Surrogate-model predictions

I-42m V3S(100) on Pn-3m SiC2N4(100) / ML-estimated r2SCAN+rVV10 (remark: this method failed a lab check: work of separation) / work of separation: 1.78 J m⁻²